Estimated by a model fitted to DFT

Formula & Theory & Remark & Work of separation [J/m²] \\
\hline
Cr$_{3}$Si(100) deposited on SnO$_{2}$(100) & ML-r2SCAN+rVV10 & this method failed a lab check: work of separation & 2.85 \\
LaMg$_{3}$(110) deposited on TiAlN$_{2}$(001) [rock salt (100)] & ML-r2SCAN+rVV10 & - & 1.73 \\
TaN(11$\bar{2}$0) [P$\bar{6}$2m] deposited on DyCl$_{3}$(001) & ML-r2SCAN+rVV10 & this method failed a lab check: work of separation & 0.33 \\
fcc Co(100) deposited on LaSF(001) & ML-r2SCAN+rVV10 & this method failed a lab check: work of separation & 1.91 \\
NbIr$_{3}$(110) deposited on FeSe$_{2}$(101) & ML-r2SCAN+rVV10 & this method failed a lab check: work of separation & 2.62 \\
TiSi-ended Ti$_{5}$Si$_{3}$(0001)–Pt(001) interface & ML-r2SCAN+rVV10 & this method has passed no lab check, and failed one on pairs that react & 5 \\
Fm-3m Au(100) on Fm-3m Rb2SnCl6(100) & ML-r2SCAN+rVV10 & this method failed a lab check: work of separation & 0.27 \\
K(110) deposited on Ca$_{3}$SiO(001) & ML-r2SCAN+rVV10 & this method failed a lab check: work of separation & 0.36 \\